# Learned estimates of DFT results (not first-principles results)

We ran ML-r2SCAN+rVV10 on a learned potential's paths on migration of the magnesium interstitial in orthorhombic magnesium zinc selenide (MgZnSe₂) (Pmc2₁) (ion charge: 2, path: the easiest) and found that its migration energy is 0.61 eV.
We ran ML-r2SCAN on a learned potential's paths on Si migration by the vacancy mechanism in Al2Ti3Si2O13 (P312) (charge: 2, path: the easiest) and found that its migration energy is 2.55 eV.
We ran ML-r2SCAN on a learned potential's paths on scandium vacancy (V_{Sc}) diffusion in cubic BaScMn₂Pd₂ intermetallic (Fd3̄m) (path: the easiest) and found that its migration energy is 1.08 eV.
We ran ML-HSE06 on a learned potential's paths on nickel vacancy (V_{Ni}) diffusion in monoclinic NiWO₄ (nickel tungstate) (P2/c) (ion charge: 2, path: the easiest) and found that its migration energy is 1.83 eV.
We ran ML-HSE06 on a learned potential's paths on migration of the vanadium interstitial in monoclinic praseodymium niobium vanadium oxide (Pr₇Nb₈VO₃₂) (C2) (ion charge: 2, path: the easiest) and found that its migration energy is 1.35 eV.
When B migration by the vacancy mechanism in Sc2Zr3Hg4B8 (P-3m1) (path: the easiest) is calculated with ML-r2SCAN on a learned potential's paths, the migration energy is 1.88 eV.
We ran ML-r2SCAN on a learned potential's paths on rhodium vacancy (V_{Rh}) diffusion in tetragonal rhodium iridium antimonide (Rh₂IrSb) (I4/mmm) (path: the easiest) and found that its migration energy is 2.47 eV.
We ran ML-r2SCAN on a learned potential's paths on migration of the hafnium interstitial in cubic Hf₅Si₁₃C₂ (Fd3̄m) (path: the easiest) and found that its migration energy is 1.46 eV.
We ran ML-HSE06 on a learned potential's paths on migration of the calcium interstitial in hexagonal Ca₃Co(CN)₃ (P6₃/m) (ion charge: 2, path: the easiest) and found that its migration energy is 0.85 eV.
We ran ML-HSE06 on a learned potential's paths on oxygen vacancy (V_{O}) diffusion in rhombohedral strontium praseodymium bismuth oxide (Sr₃PrBiO₆) (R3̄c) (ion charge: -2, path: the easiest) and found that its migration energy is 0.68 eV.
When oxygen vacancy (V_{O}) diffusion in rhombohedral yttrium aluminum oxide (Y₃AlO₆) (R3̄) (ion charge: -2, path: the easiest) is calculated with ML-HSE06 on a learned potential's paths, the migration energy is 0.79 eV.
When tin vacancy (V_{Sn}) diffusion in orthorhombic PaSiSn (Immm) (ion charge: -2, path: the easiest) is calculated with ML-r2SCAN+rVV10 on a learned potential's paths, the migration energy is 0.66 eV.
When gold vacancy (V_{Au}) diffusion in orthorhombic BaCa₂Au₄ intermetallic (Immm) (path: the easiest) is calculated with ML-r2SCAN on a learned potential's paths, the migration energy is 0.82 eV.
When migration of the tin interstitial in monoclinic Ca₁₀Y₂Ga₂Sn₅Pd₈ (C2/m) (path: the easiest) is calculated with ML-r2SCAN on a learned potential's paths, the migration energy is 0.71 eV.
We ran ML-r2SCAN on a learned potential's paths on migration of the tantalum interstitial in trigonal Ni₂Ta₃ intermetallic (P3̄m1) (path: the easiest) and found that its migration energy is 0.51 eV.
We ran ML-HSE06 on a learned potential's paths on S migration by the vacancy mechanism in SrS (Fm-3m) (charge: -2, path: the easiest) and found that its migration energy is 1.85 eV.
We ran ML-HSE06 on a learned potential's paths on indium vacancy (V_{In}) diffusion in tetragonal In₂SbP (P4̄m2) (ion charge: 3, path: the easiest) and found that its migration energy is 1.30 eV.
We ran ML-r2SCAN on a learned potential's paths on migration of the cobalt interstitial in trigonal Al₉Ga₂Co₁₆Ge₂As₃ (P3m1) (path: the easiest) and found that its migration energy is 0.63 eV.
When migration of the yttrium interstitial in rhombohedral lanthanum yttrium boride (LaY₂B₆) (R3̄m) (path: the easiest) is calculated with ML-r2SCAN on a learned potential's paths, the migration energy is 0.81 eV.
When N migration by the vacancy mechanism in Ti2AlN (P63/mmc) (path: the easiest) is calculated with ML-r2SCAN on a learned potential's paths, the migration energy is 3.65 eV.
When magnesium vacancy (V_{Mg}) diffusion in monoclinic yttrium magnesium zirconium oxide (Y₂MgZrO₆) (P2₁/c) (ion charge: 2, path: the easiest) is calculated with ML-r2SCAN on a learned potential's paths, the migration energy is 2.87 eV.
We ran ML-r2SCAN on a learned potential's paths on selenium vacancy (V_{Se}) diffusion in orthorhombic CeAsSe (Pnma) (path: the easiest) and found that its migration energy is 1.28 eV.
We ran ML-r2SCAN on a learned potential's paths on copper vacancy (V_{Cu}) diffusion in hexagonal TiCuIn intermetallic (P6₃/mmc) (path: the easiest) and found that its migration energy is 1.04 eV.
We ran ML-r2SCAN on a learned potential's paths on migration of the gold interstitial in tetragonal AlTh₂Au₂ intermetallic (I4/mmm) (path: the easiest) and found that its migration energy is 0.48 eV.
We ran ML-HSE06 on a learned potential's paths on migration of the silver interstitial in hexagonal lanthanum silver platinum sulfide (La₃AgPtS₇) (P6₃) (ion charge: 1, path: the easiest) and found that its migration energy is 0.27 eV.
We ran ML-r2SCAN on a learned potential's paths on O migration by the vacancy mechanism in Cs3UTa3Cu2O15 (C2/c) (charge: -2, path: the easiest) and found that its migration energy is 0.87 eV.
When migration of the boron interstitial in triclinic B₂₂C₇ (P1) (ion charge: 2, path: the easiest) is calculated with ML-r2SCAN on a learned potential's paths, the migration energy is 0.63 eV.
We ran ML-r2SCAN on a learned potential's paths on migration of the germanium interstitial in orthorhombic rhodium germanide (RhGe₂) (Pnnm) (path: the easiest) and found that its migration energy is 0.29 eV.
We ran ML-r2SCAN on a learned potential's paths on migration of the carbon interstitial in rhombohedral Sc₄U₂Ni₄B₇C₆ (R3m) (path: the easiest) and found that its migration energy is 0.87 eV.
We ran ML-r2SCAN on a learned potential's paths on Ir migration by the vacancy mechanism in TcIr8 (Fmm2) (path: the easiest) and found that its migration energy is 2.55 eV.
We ran ML-r2SCAN on a learned potential's paths on Ni migration by the vacancy mechanism in TaNi2 (Cmcm) (path: the easiest) and found that its migration energy is 1.10 eV.
We ran ML-r2SCAN on a learned potential's paths on hafnium vacancy (V_{Hf}) diffusion in bcc hafnium (path: the easiest) and found that its migration energy is 0.54 eV.